Machine-learning estimates, not calculations

Within estimated r²SCAN+rVV10, a film of tetragonal HfO₂(100) on trigonal La₂O₂Se(0001) is found to have a work of separation of 2 J/m².
Within estimated r²SCAN+rVV10, Cu3Au(111) on K-ended KMgF3(001) (cubic perovskite structure) (remark: this method failed a lab check: a work of adhesion's change between two substrates) is found to have a work of separation of 0.3 J/m².
P63/mmc V2GaC(10-10) on Ibam Ba2ZnSb2(011) was studied in estimated r²SCAN+rVV10 (remark: this method failed a lab check: work of separation), where its work of separation equals 1.1 J/m².
R-3m As(0001) on Fm-3m Rh2P(111) was studied in estimated r²SCAN+rVV10, where its work of separation equals 1.7 J/m².
Within estimated r²SCAN+rVV10, a film of orthorhombic Gd₃GaO₆(110) on orthorhombic Sr₂GeSe₄(100) is found to have a work of separation of 0.8 J/m².
Within estimated r²SCAN+rVV10, a film of cubic Mo₃Al₂C(100) on cubic InTe(100) is found to have a work of separation of 1.8 J/m².
Within estimated r²SCAN+rVV10, a Li(110)/TaN-terminated ε-Fe2N-type Ta₂N(112̄1) stack (remark: this method has passed no lab check, and failed one on pairs that react) is found to have a work of separation of 2.2 J/m².
a film of cubic Nb₃Ge(100) on cubic Mo₃Ga(111) was studied in estimated r²SCAN+rVV10, where its work of separation equals 4.7 J/m².
a film of tetragonal Gd₂BiO₂(001) on orthorhombic CuSe₂(101) was studied in estimated r²SCAN+rVV10, where its work of separation equals 2.8 J/m².
Within estimated r²SCAN+rVV10, a film of cubic YbIn(100) on tetragonal Pd₄S(001) is found to have a work of separation of 3.9 J/m².
a film of hexagonal LaGa₂(0001) on tetragonal FeNi(001) was studied in estimated r²SCAN+rVV10, where its work of separation equals 3.1 J/m².
a film of rhombohedral Sb₂TeSe₂(0001) on orthorhombic RuGa₂(001) was studied in estimated r²SCAN+rVV10, where its work of separation equals 1 J/m².